Machine-learning estimates, not calculations

{"compound": "cubic ScAl3(100) on a tetragonal ZrS(001) substrate", "method": "surrogate r2SCAN+rVV10", "work of separation [J m⁻²]": 0.96}
{"compound": "tetragonal TiAl3(112) on a trigonal SrSb2O6(10-12) substrate", "method": "surrogate r2SCAN+rVV10", "remark": "this method failed a lab check: work of separation", "work of separation [J m⁻²]": 2.22}
{"compound": "cubic Rb2O(111) on an orthorhombic RbO(011) substrate", "method": "surrogate r2SCAN+rVV10", "work of separation [J m⁻²]": 0.21}
{"compound": "C15 ScNi2(111) on a rhombohedral Sb2Te3(0001) substrate", "method": "surrogate r2SCAN+rVV10", "remark": "this method failed a lab check: work of separation", "work of separation [J m⁻²]": 2.18}
{"compound": "rock-salt HoAs(100) on a tetragonal Ta2Se(001) substrate", "method": "surrogate r2SCAN+rVV10", "work of separation [J m⁻²]": 0.57}
{"compound": "hexagonal LaZn5(11-21) on a tetragonal TeO2(101) substrate", "method": "surrogate r2SCAN+rVV10", "remark": "this method failed a lab check: work of separation", "work of separation [J m⁻²]": 2.2}
{"compound": "rhombohedral Ti8C5(0001) on a cubic TiRu(100) substrate", "method": "surrogate r2SCAN+rVV10", "work of separation [J m⁻²]": 5.21}
{"compound": "fcc Pt(100) on a CaCu5-type YCo5(10-10) substrate", "method": "surrogate r2SCAN+rVV10", "work of separation [J m⁻²]": 4.4}
{"compound": "cubic Li3Sb(110) on a cubic Cu3TaSe4(110) substrate", "method": "surrogate r2SCAN+rVV10", "work of separation [J m⁻²]": 0.93}
{"compound": "cubic LaPt2(110) on a hexagonal Nb2GaC(10-10) substrate", "method": "surrogate r2SCAN+rVV10", "work of separation [J m⁻²]": 2.31}
{"compound": "I4/mcm Ta2B(001) on I-42m Cu2ZnGeSe4(001)", "method": "surrogate r2SCAN+rVV10", "remark": "this method failed a lab check: work of separation", "work of separation [J m⁻²]": 2.56}
{"compound": "R-3c NdAlO3(10-14) on F-43m SiGe(110)", "method": "surrogate r2SCAN+rVV10", "work of separation [J m⁻²]": 1.61}